Estimated by a model fitted to DFT

| formula | method | remark | result |
|---|---|---|---|
| trigonal Ta$_{2}$C(0001)/cubic DyH$_{2}$(111) stack | ML-predicted r²SCAN+rVV10 | - | work of interfacial separation 2.58 J m⁻² |
| Fd-3m LaRh2(110) on Pnma LaGaO3(001) | ML-predicted r²SCAN+rVV10 | this method failed a lab check: work of separation | work of interfacial separation 1.79 J m⁻² |
| Pm-3m TmAu(100) on Fm-3m CaO(100) | ML-predicted r²SCAN+rVV10 | this method failed a lab check: work of separation | work of interfacial separation 1.55 J m⁻² |
| Ni(001) on TaN-ended TaN(10−11) (tungsten carbide structure) | ML-predicted r²SCAN+rVV10 | this method has passed no lab check, and failed one on pairs that react | work of separation (WoS) 4.07 J m⁻² |
| film of Mo(110) on PdSi(111) | ML-predicted r²SCAN+rVV10 | this method has passed no lab check, and failed one on pairs that react | work of separation (WoS) 3.96 J m⁻² |
| film of NiAl(110) on Sr-ended SrVO$_{3}$(001) | ML-predicted r²SCAN+rVV10 | this method has passed no lab check, and failed one on pairs that react | work of separation (WoS) 1.01 J m⁻² |
| rhombohedral Sr$_{3}$V$_{2}$O$_{8}$(01-12)/cubic KF(100) stack | ML-predicted r²SCAN+rVV10 | - | work of interfacial separation 0.49 J m⁻² |
| hexagonal MgB$_{2}$(10-11)/tetragonal Mo$_{3}$B$_{2}$(201) stack | ML-predicted r²SCAN+rVV10 | - | work of interfacial separation 4.22 J m⁻² |